SrBi2O4 (100) [C2/m]/AgAlS2 (110) [I-42d] by ML-r2SCAN+rVV10 with HSE06 band edges → ΔEv (SrBi2O4 relative to AgAlS2) -0.6 eV
Ba2CaUO6 in No. 176, yttrium on the barium site (YBa) by ML-r2SCAN with HSE06 band edges (remark: further charges may be stable) → transition level ε(+1/0) measured from the VBM 3.0 eV
MgAl2C2 in No. 164, neutral aluminum monovacancy (VAl), μ_Al at the Al-rich limit by ML-r2SCAN → formation enthalpy 4.6 eV
SmNi2H2 in No. 123 by ML-PBEsol + SOC → electron-phonon resistivity at 300 K 15 μΩ cm
NbRh on BP(110) by ML-r2SCAN with HSE06 band edges (remark: this method failed a lab check) → Schottky barrier height for electrons 1.3 eV
η-carbide-type Ti4Co2O by ML-r2SCAN → αV/3 at 300 K 8 ×10⁻⁶ K⁻¹
CaCd7Be8O16 in No. 82 by ML-r2SCAN → bulk modulus 155 GPa
Ca4ScMg5 (1 1 0) surface in No. 123 by ML-r2SCAN → WF 3.2 eV
Cs2Mn3Te4 in No. 72 by ML-r2SCAN+rVV10 → κL (avg., isotopically pure, 300 K, r2SCAN-BTE) 1.0 W/(m K)
Na2Mg2NiH8 in Pbam, at 300 K by ML-r2SCAN → κ_lat without phonon-isotope scattering 4 W/(m K)
Co–Hf–Al–B metallic glass (50 at.% Co, 27 at.% Hf, 13 at.% Al and 10 at.% B) by ML-r2SCAN (remark: a learned potential made the glass) → density ρ 10.2 g/cc
GaPSb (75% Sb)/GaAsSb (56.25% Sb) interface on a (001) InAs substrate by ML-HSE06 + SOC (remark: this method failed a lab check) → ΔEc (GaAs0.4375Sb0.5625 relative to GaP0.25Sb0.75) -0.2 eV
CdRu/a-HfO2 gate stack by ML-r2SCAN (remark: a learned potential made the glass; this method failed a lab check) → Φm,eff 3.8 eV
a-Bi0.72Te0.28Ox by ML-r2SCAN (remark: a learned potential made the glass) → dielectric constant κ (static) 27
HfMg6TiAg15Rh3 in Pbam by ML-r2SCAN → heat of formation -0.2 eV per atom
BaSr11Fe8O24 in P4mm by ML-r2SCAN+U (remark: without LO-TO splitting) → highest-frequency Γ mode without LO–TO splitting 692 1/cm
bilayer GaSiTe3 by ML-r2SCAN+rVV10 (remark: this method failed a lab check) → work of separation 0.27 J/m^2
ZrSe2 (0001) [P-3m1] grown on GeTe (100) [Fm-3m] by ML-r2SCAN+rVV10 (remark: this method failed a lab check) → work of separation 0.3 J/m^2
a-Y–B–F (12 at.% Y, 85 at.% B and 3 at.% F, mass density 2.469 g cm⁻³) by ML-r2SCAN+rVV10 (remark: a learned potential made the glass) → energy of formation -0.2 eV per atom
TiRu contact on AlGaSb2 (001) by ML-r2SCAN with HSE06 band edges (remark: this method failed a lab check) → Schottky barrier height for electrons 0.5 eV
Fe–Co–B metallic glass (49 at.% Fe, 15 at.% Co and 36 at.% B) by ML-r2SCAN (remark: a learned potential made the glass) → density ρ 7.2 g/cc
4H-SiC/a-InLaO3 interface by ML-r2SCAN with hybrid band edges (remark: a learned potential made the glass; this method failed a lab check) → electron barrier height -1.3 eV
CaMg4Se5 in C2/m, at 300 K by ML-r2SCAN → κ_lat without phonon-isotope scattering 4 W/(m K)
TaW5B4 in No. 12 by ML-r2SCAN → electron-phonon resistivity at 300 K 23 μΩ cm
yttrium nitride in No. 225, germanium on the nitrogen site (GeN), growth conditions giving the lowest defect formation energy by ML-r2SCAN with HSE06 band edges (remark: further charges may be stable) → defect formation energy at mid-gap 4.3 eV
Hf in P63/mmc, dilute Pt solute by ML-r2SCAN → solution enthalpy referenced to the pure solute element -1.0 eV
GeSiS3 in No. 2, phosphorus on the sulfur site (PS) by ML-r2SCAN with HSE06 band edges (remark: further charges may be stable) → acceptor ionization energy (0/−1) 1.1 eV
a-Zn0.42Si0.3Sn0.28Ox by ML-r2SCAN+rVV10 (remark: a learned potential made the glass) → density ρ 4.8 g/cc
Co3Ni in No. 225 by ML-r2SCAN → rigidity modulus 96 GPa
CuZr2Mn4O13 in No. 12 by ML-r2SCANh (remark: without LO-TO splitting) → highest-frequency Γ mode without LO–TO splitting 747 1/cm
RuAl (110) [Pm-3m] contact on InP (110) [F-43m] by ML-r2SCAN+rVV10 with HSE06 band edges (remark: this method failed a lab check) → Schottky barrier height for electrons 0.2 eV
DyEr2Al2SiRh in No. 38 by ML-r2SCAN → rigidity modulus 56 GPa